* CdMgS2 (space group Pna21), In on Cd's site: ML-DFT-HSE06 (remark: further charges may be stable) transition level above valence band (+1/0) 3.09 eV
* SrZrO3/NaTaO3 on a (001) BaTiO3 substrate: an ML model of a dielectric-dependent hybrid + spin-orbit coupling (remark: this method failed a lab check) electron barrier from the first layer into the second -1.50 eV